ML estimates for known or invented materials

ML-r2SCAN and HSE06 gives La3BeAlS7 [P63] a static relative permittivity of 16.
ML-r2SCAN and r2SCAN+rVV10 predicts that orthorhombic Ba<sub>3</sub>SrTe<sub>4</sub> [Cmmm] has an electronic contribution to the dielectric constant of 5.4.
ML-r2SCAN gives monoclinic La<sub>4</sub>Re<sub>4</sub>Ir<sub>3</sub>Os<sub>2</sub>RhAu<sub>2</sub> [P2/m] a ΔH<sub>f</sub> of -0.4 eV atom⁻¹.
ML-r2SCAN+rVV10 predicts that the Ca(111)/In<sub>2</sub>O<sub>3</sub>(110) (bixbyite type) interface (remark: this method failed a lab check) has an interface separation energy of 2.9 J/m2.
ML-r2SCAN gives the GdSi<sub>2</sub>/4H-SiC(0001) interface an interface energy of 1.5 J/m2.
ML-r2SCAN+rVV10 gives amorphous Y82La11Ir7 oxynitride with 39% N (remark: a learned potential made the glass) a volumetric mass density of 5.5 g/cc.
ML-r2SCAN+U gives the (Ni_Pb + Pb_Ni) defect complex in rhombohedral Pb<sub>3</sub>Ni<sub>2</sub>O<sub>6</sub> [R-3c] (charge: 0) an energy cost of swapping two nearby atoms of 1.7 eV.
ML-r2SCAN gives orthorhombic EuIrIn<sub>4</sub> [Pmma] a shear modulus μ of 39 GPa.
ML-r2SCAN gives orthorhombic Ba<sub>4</sub>Cu<sub>3</sub>Al [Pmm2] a predicted VBM–CBM gap of 0.0 eV.
an ML model of a learned potential predicts that amorphous Ga19Sb28Te53 has a volumetric mass density of 5.7 g/cc.
ML-r2SCAN+rVV10 gives bilayer Ta<sub>2</sub>S (remark: this method failed a lab check) a separation energy per unit area of 0.62 J/m2.
ML-r2SCAN predicts that tetragonal SrMnPH [P4/nmm] has an electron effective mass of 1.5 m_e.
ML-r2SCAN predicts that K and Ta on each other's sites in KBaPdTaO6 [Pnnm] (charge: 0) has an energy cost of swapping two nearby atoms of 5.5 eV.
ML-r2SCAN predicts that the (311) surface of AlAs [F-43m] has a surface energy of 1.1 J/m2.
ML-r2SCAN+U gives monoclinic CsMo<sub>2</sub>O<sub>2</sub>(TeO<sub>4</sub>)(Te<sub>2</sub>O<sub>7</sub>) [P2/c] a shear modulus μ of 22 GPa.
ML-HSE06 gives Cl on O's site in MgCd7O8 [P3m1] (remark: further charges may be stable) a (+1/0) donor level above the valence band of 1.4 eV.
ML-PBEsol + spin-orbit coupling gives cubic SrBi<sub>2</sub> [Pa-3] an intrinsic resistivity at 300 K of 90 μΩ-cm.
ML-r2SCAN predicts that monoclinic Sc<sub>5</sub>Ga<sub>4</sub>Si [P2<sub>1</sub>/c] has a shear modulus μ of 48 GPa.
ML-r2SCAN predicts that the Mg<sub>3</sub>Sb/a-ZrO<sub>2</sub> interface (remark: a learned potential made the glass) has a work of adhesion W<sub>ad</sub> for rigid separation of 2.0 J/m2.
ML-r2SCAN+rVV10 gives trigonal Mn<sub>3</sub>Se<sub>2</sub>S [P-3m1] a shear modulus μ of 39 GPa.
ML-r2SCAN gives hexagonal ZrBa<sub>4</sub>B [P6/mmm] an intrinsic resistivity at 300 K of 98 μΩ-cm.
ML-r2SCAN predicts that the cubic Si<sub>3</sub>Pt (100) surface [Fm-3m] has a surface energy of 1.0 J/m2.
ML-HSE06 predicts that tungsten bronze K<sub>2</sub>YNb<sub>5</sub>O<sub>15</sub> has a predicted VBM–CBM gap of 3.4 eV.
ML-r2SCAN gives rhombohedral Ni<sub>2</sub>GeTe<sub>5</sub> [R3m] a shear modulus μ of 17 GPa.